Within ML-r2SCAN, WIr on InP(100) is found to have an energy per unit interface area of 0.86 J m-2.
CrB on ZnO(0001) was studied in ML-r2SCAN, where its energy per unit interface area equals 1.71 J m-2.
Within ML-r2SCAN, Sc5Sn3 on AlSb(110) is found to have an energy per unit interface area of 0.07 J m-2.
RhSn on BAs(110) was studied in ML-r2SCAN, where its energy per unit interface area equals 1.26 J m-2.
Within ML-r2SCAN, YSb on Si(110), with segregated N is found to have an energy per unit interface area of 0.57 J m-2.
Within ML-r2SCAN, NbSn2 on GaN(10-10) is found to have an energy per unit interface area of 1.42 J m-2.
Ir₂Si on CdSe(0001) was studied in ML-r2SCAN, where its energy per unit interface area equals 1.22 J m-2.
GdSi on BeTe(001) was studied in ML-r2SCAN, where its energy per unit interface area equals -0.23 J m-2.
WN on Si(111) was studied in ML-r2SCAN, where its energy per unit interface area equals -1.69 J m-2.
TaIr on ZnS(110) was studied in ML-r2SCAN, where its energy per unit interface area equals 1.34 J m-2.
Within ML-r2SCAN, CoAl on c-BN(001) is found to have an energy per unit interface area of 3.75 J m-2.
Within ML-r2SCAN, BePd on H-terminated diamond(100) is found to have an energy per unit interface area of 1.70 J m-2.
Within ML-r2SCAN, YGe on O-terminated diamond(110) is found to have an energy per unit interface area of -3.65 J m-2.
YNi₃ on β-Ga₂O₃(001) was studied in ML-r2SCAN, where its energy per unit interface area equals -2.11 J m-2.
Within ML-r2SCAN, Ti2Pd on CdS(10-10) is found to have an energy per unit interface area of -0.47 J m-2.
Ti3Pt on F-terminated diamond(001) was studied in ML-r2SCAN, where its energy per unit interface area equals -2.02 J m-2.
Within ML-r2SCAN, VPt₂ on α-Ga₂O₃(0001) is found to have an energy per unit interface area of 1.70 J m-2.
NbRh₃ on Ge(110) was studied in ML-r2SCAN, where its energy per unit interface area equals 0.30 J m-2.
RhSi on N-terminated diamond(110) was studied in ML-r2SCAN, where its energy per unit interface area equals 5.07 J m-2.
ReB₂ on Ga₂AsSb(001) was studied in ML-r2SCAN, where its energy per unit interface area equals 2.61 J m-2.
Ta2B on GaAs(110) was studied in ML-r2SCAN, where its energy per unit interface area equals 1.38 J m-2.
Within ML-r2SCAN, NbB on GaAs(100) is found to have an energy per unit interface area of 1.60 J m-2.
Pd₂Si on InGaAs₂(110) was studied in ML-r2SCAN, where its energy per unit interface area equals 0.85 J m-2.
PtTe on CdTe(110) was studied in ML-r2SCAN, where its energy per unit interface area equals 0.55 J m-2.
Within ML-r2SCAN, W on O-terminated diamond(110) is found to have an energy per unit interface area of -0.60 J m-2.
Within ML-r2SCAN, Au₂Ga on Si(100), with segregated Zr is found to have an energy per unit interface area of 0.28 J m-2.
Pd₃B on ZnO(000-1) was studied in ML-r2SCAN, where its energy per unit interface area equals 1.19 J m-2.
TaRh₃ on ZnS(001) was studied in ML-r2SCAN, where its energy per unit interface area equals 1.15 J m-2.
W5Si3 on AlGaN2(000-1) was studied in ML-r2SCAN, where its energy per unit interface area equals 1.89 J m-2.
Within ML-r2SCAN, Nb3In on ZnTe(001) is found to have an energy per unit interface area of 0.73 J m-2.
Within ML-r2SCAN, NiAl on BAs(110) is found to have an energy per unit interface area of 1.66 J m-2.
ScSi on Ga2AsP(110) was studied in ML-r2SCAN, where its energy per unit interface area equals -0.21 J m-2.